Estimates, from a fitted model

Columns: ML-estimated volume per atom [Å³]; ML-estimated T_m [K]
RbEuPSe4 | 30.5 989
AgSbTe6As2 | 29.3 688
P-6c2 BaSi3GeO9 | 13.05 1719
SrGd2Ge3O10 | 13.74 1726
ZrSePd | 18.05 1653
strontium samarium cobalt oxide (SrSm2CoO5) (Pnma) | 13.76 2098
Ge4S3F6 | 18.63 524
lithium terbium oxide (LiTbO2) | 13.09 2077
EuH5Se2O8 | 11.46 721
PbH8C5ONBr3 | 14.40 481
potassium holmium oxide (KHoO2) | 15.94 2236
niobium vanadium boride (Nb0.02V0.98B2) | 7.88 3017
terbium silver phosphide (TbAgP2) | 18.90 1435
Fe2.07Ge0.93O4 | 10.66 1639
Sr3Er2(TaSe4)4 | 25.6 1395
palladium lead oxide (Pd3Pb2O2) | 16.85 1135